Within ML-r²SCAN+rVV10 with HSE06 band edges, a γ′-Cu3Al(100) contact to rhombohedral Sb2TeSe2(0001) (remark: this method failed a lab check) is found to have a Φ_Bn of -0.2 eV.
Substitutional C on the N site (C_N) in ZnGaON in Pca21 was studied in ML-HSE06 hybrid DFT (remark: further charges may be stable), where its E(0/-) - E_VBM equals 1.3 eV.
melt-quenched amorphous Ge25As43Se32 was studied in ML-r²SCAN with HSE06's shift (remark: a learned potential made the glass; this method failed a lab check), where its predicted Tauc optical gap equals 1.0 eV.
Within ML-r2SCAN meta-GGA, K4Rb5Li5Al6H40 in P21/m is found to have a CBM effective mass of 1.4 m_e.
LaY in Pm-3m was studied in ML-r2SCAN meta-GGA, where its K_0 equals 31 GPa.
Within ML-r2SCAN meta-GGA, Zn3Ga8Cu2Rh3 in I4/mmm is found to have a predicted VBM–CBM gap of 0.0 eV.
La3RuAl3Ni2 in P-62m was studied in ML-r2SCAN meta-GGA, where its modulus of elasticity in shear equals 28 GPa.
ordered BaI1.5Br0.5 in C2/m was studied in ML-r²SCAN and r²SCAN+rVV10, where its high-frequency dielectric constant equals 3.3.
SrAs3WN27O3 (0 0 1) in P21/c was studied in ML-r²SCAN+rVV10, where its ionisation energy equals 7.0 eV.
Within ML-r2SCAN meta-GGA, amorphous Al61Se39 oxide (remark: a learned potential made the glass) is found to have a predicted band gap including tail states of 3.4 eV.
The (10-3) surface of LaAlS3 in P21/c was studied in ML-r2SCAN meta-GGA, where its surface formation energy equals 0.5 J/m2.
Within ML-r²SCAN with HSE06 band edges, Cd on top of AlN(10-10) (remark: this method failed a lab check) is found to have a Φ_Bn of 2.8 eV.
Within ML-r²SCAN+rVV10, PdTe5 (0 1 0) in Cmcm is found to have a surface formation energy of 0.2 J/m2.
NiAl2 (1 0 0) in Fm-3m was studied in ML-r2SCAN meta-GGA, where its work function Φ equals 4.1 eV.
A neutral O vacancy defect (Vac_O) in Ba2Co2O5 in Ima2 (at the O-rich extreme) was studied in ML-r²SCAN+U, where its defect formation enthalpy ΔH_f equals 1.3 eV.
Within ML-HSE06 hybrid DFT, Ra4MgTa10O30 in Imm2 is found to have a predicted VBM–CBM gap of 4.3 eV.
Within ML-r2SCAN meta-GGA, Li2Sc3Co12Ge2Pt13 in R3m is found to have a modulus of elasticity in shear of 70 GPa.
Sr8FeCo3Mo2W2O24 in P21/c was studied in ML-r²SCAN+U, where its effective hole mass equals 4 m_e.
Ag8Be16Ga7SnPSe31 (0 1 0) in Cm was studied in ML-r2SCAN meta-GGA, where its surface formation energy equals 0.4 J/m2.
Sc2PbP (0001) in R-3m was studied in ML-r2SCAN meta-GGA, where its work function Φ equals 4.7 eV.
Within ML-r²SCAN with HSE06 band edges, a Rb self-interstitial (Rb_i) in RbTaS5 in P21/c (at the defect's most favorable μ limit) (remark: further charges may be stable) is found to have an energy of defect formation with the Fermi level at the gap centre of 2.0 eV.
Within ML-r2SCAN meta-GGA, Mg2Ta3Be4N9 in R3 is found to have a CBM effective mass of 1.0 m_e.
Within ML-RPBE, the (103) surface of SrCu6As4 in P-421m is found to have a RPBE ΔE_ads(*H) of -0.1 eV.
Pm-3m NiAl(110) on R-3c AlF3(10-14) was studied in ML-r²SCAN+rVV10 with HSE06 band edges (remark: this method failed a lab check), where its Φ_Bn equals 3.3 eV.
Within ML-r²SCAN+rVV10 with HSE06 band edges, the hexagonal perovskite Ba5Ta4O15(0001)/orthorhombic Mg2SiO4(010) heterojunction is found to have a valence band offset ΔE_v (positive if lower in the substrate) of 0.2 eV.
monolayer PtS2 on Cd(10-10) was studied in ML-r²SCAN+rVV10, where its unrelaxed interfacial cleavage energy equals 0.5 J/m2.
The Au_Cu–Cu_Au double antisite in TaCuAu4 in P4/mmm (charge: 0) was studied in ML-r2SCAN meta-GGA, where its antisite pair formation energy (nearby sites) equals 0.0 eV.
Pb2Nb2O7 in C2/c was studied in ML-r²SCAN+rVV10, where its K_0 equals 91 GPa.
Within ML-HSE06 + spin-orbit coupling, the In0.5625Al0.1875Ga0.25As0.625P0.375/In0.875Al0.125As0.0625P0.9375 interface, coherently strained to (110)-oriented InP (remark: this method failed a lab check) is found to have a valence band offset ΔE_v (positive if lower in the second layer) of 0.2 eV.
Within ML-HSE06 hybrid DFT, a H interstitial defect (H_i) in Mg2B24C in P-4n2 (remark: further charges may be stable) is found to have an E(0/-) - E_VBM of 2.7 eV.
Within ML-r²SCAN with HSE06's shift, melt-quenched amorphous (La2O3)0.45(Ta2O5)0.351(ZrO2)0.108(TeO2)0.09 (remark: a learned potential made the glass; this method failed a lab check) is found to have a predicted Tauc optical gap of 4.8 eV.
Within ML-HSE06 + spin-orbit coupling, AlAs/Zn0.875Cd0.125Se0.9375Te0.0625 on AlAs0.25P0.75(110) (remark: this method failed a lab check) is found to have a valence band offset ΔE_v (positive if lower in the second layer) of 0.3 eV.